Estimates, from a fitted model

Columns: ML-estimated volume per atom V₀ [Å³]; ML-estimated Debye characteristic temperature [kelvins]; ML-estimated Young's modulus [GPa]; ML-estimated polycrystalline bulk modulus [GPa]
Ca2S is 29.2 330 48.2 42
Sm3Ge2ClO8 is 14.74 383 123 120
CeCr2Pb2C is 18.71 225 107 90
CaAlCoSi2O9 is 12.63 541 116 100
Li3VS2O2 is 15.50 377 42.8 35
V5As4 is 15.25 397 179 110
EuH3PrSO7 is 10.99 379 94 79
Ti(SO3)2 is 13.79 322 46.3 23
NiGeSe is 16.24 344 142 120
Dy2Zr2O7 is 13.15 517 232 170
monoclinic SbBr3F6 (#14) is 20.9 151 16.4 12
C15H6F3AgOS2 is 11.93 244 15.6 13
CsGe3HO7 is 14.08 353 84 57
SrAl2C2 is 14.11 657 232 120
cesium cadmium triiodide is 42.2 106 17.3 14
ZnReO3 is 10.66 455 200 200
InB3H12O3F6 is 9.94 253 16.7 13
Li3Zr2O5Cl is 12.38 500 129 90
Ba2SmAlSe5 is 29.1 218 59 43
hexagonal In0.77Ga0.23N (#186) is 14.41 425 166 140
K2Li2IrS4 is 22.0 233 36.4 27
K2CdF4 is 17.55 295 44.5 40
Li3Ca3BiP10O31 is 12.32 457 88 65
Gd2S3O12 is 13.70 364 71 57